Crystal  Space group  Functional  F_vib(200 K) [meV per atom]
Bi2CdO4  I4_1/a, tetragonal  ML-DFT (r2SCAN)  26
Mn4P6N12O  I-43m  ML-DFT (r2SCAN)  96
Li2In2HfS6  Cc, monoclinic  ML-DFT (r2SCAN)  18
thulium nickelate  Pnma, orthorhombic  ML-r2SCAN+U  54
Al4SeS3O16F4  C2/c, monoclinic  ML-DFT (r2SCAN)  87
MgCrTeO6  P-31c, trigonal  ML-DFT (r2SCAN)  70
BCAO  R-3, rhombohedral  ML-r2SCAN+U  56
KEuSiO4  P2_1, monoclinic  ML-DFT (r2SCAN)  56
Rb2HgSnS4  I-42m, tetragonal  ML-r2SCAN+rVV10  -5
erbium titanate pyrochlore  -  ML-DFT (r2SCAN)  49
S2YSe3  C2/m, monoclinic  ML-r2SCAN+rVV10  5
LaTiBi  P4/nmm, tetragonal  ML-DFT (r2SCAN)  -12
MnScCrS4  Imma, orthorhombic  ML-DFT (r2SCAN)  28
CaCo2(ClO4)2  R-3  ML-r2SCAN+U  64
YMoN3  C2/c, monoclinic  ML-DFT (r2SCAN)  62
yttrium dihydride  Fm-3m, cubic  ML-DFT (r2SCAN)  128
Rb2NaPO4  Cmc2_1, orthorhombic  ML-DFT (r2SCAN)  47
strontium ferrate(IV)  P2_1/m, monoclinic  ML-r2SCAN+U  49
YScH2O2  P-4m2, tetragonal  ML-DFT (r2SCAN)  99
Al8As7N  F-43m  ML-DFT (r2SCAN)  33
silver manganese phosphate  P2_1/c, monoclinic  ML-DFT (r2SCAN)  60
Mn3Co3H4O4  P2_1/c, monoclinic  ML-DFT (r2SCAN)  94
antimony selenobromide  Pnma, orthorhombic  ML-r2SCAN+rVV10  -17
SrMg4S5  C2/m  ML-DFT (r2SCAN)  22